At the ML-r²SCAN+rVV10 with HSE06 band edges level, R-3 Pd20Te7(11-20) on P63/mmc BN(0001), fit 2 (remark: this method failed a lab check) shows an n-type Schottky barrier height of 2.9 eV.
According to ML-r²SCAN+rVV10 with HSE06 band edges, rhombohedral Ba₃Nb₂O₈(01-12) contacted by bcc sodium(110), coincidence cell 2 (remark: this method failed a lab check) has an n-type Schottky barrier height of 1.0 eV.
According to ML-r²SCAN+rVV10 with HSE06 band edges, rhombohedral TiNb₃O₆(10-11) contacted by tetragonal niobium arsenide (001) (remark: this method failed a lab check) has an n-type Schottky barrier height of 0.5 eV.
At the ML-r²SCAN+rVV10 with HSE06 band edges level, orthorhombic silver(III) oxide (010) contacted by rhombohedral Pt₃Te₄(0001) (remark: this method failed a lab check) shows an n-type Schottky barrier height of 0.2 eV.
According to ML-r²SCAN+rVV10 with HSE06 band edges, orthorhombic Sr₂PdO₃(001) contacted by cubic ruthenium aluminide (100) (remark: this method failed a lab check) has an n-type Schottky barrier height of 0.5 eV.
At the ML-r²SCAN+rVV10 with HSE06 band edges level, tetragonal Zr₃GeO₈(001) contacted by fcc platinum(111) (remark: this method failed a lab check) shows an n-type Schottky barrier height of 2.1 eV.
At the ML-r²SCAN+rVV10 with HSE06 band edges level, rhombohedral molybdenum disulfide (0001) contacted by trigonal tantalum hemicarbide (10-10) (remark: this method failed a lab check) shows an n-type Schottky barrier height of 0.6 eV.
According to ML-r²SCAN+rVV10 with HSE06 band edges, P4/mmm TaRu(101) on P-6m2 GaSe(0001) (remark: this method failed a lab check) has an n-type Schottky barrier height of 0.8 eV.